| crystal | method | remark | ΔVth [V] |
|---|---|---|---|
| a-SiO2/(Ti,Dy)Ox/a-HfO2 (Ti:Dy = 75:25 in the interlayer) | ML-r2SCAN | a learned potential made the glass; this method failed a lab check; the HfO2 is largely crystalline | -0.125 |